Predictions of a model fitted to DFT for known or invented materials.

| Formula | Space group | Theory | TD [K] |
|---|---|---|---|
| CoRh₄Sr₂Ge₃ | P4̄m2, tetragonal | ML-r2SCAN meta-GGA | 313 |
| Ga₅Ir₄Ni | P4/mmm, tetragonal | ML-r2SCAN meta-GGA | 301 |
| YbRbS₂ | P6₃/mmc, hexagonal | ML-r²SCAN+rVV10 | 255 |
| C₁₂H₈N₂O₄S₂ | C2/c, monoclinic | ML-r²SCAN+rVV10 | 264 |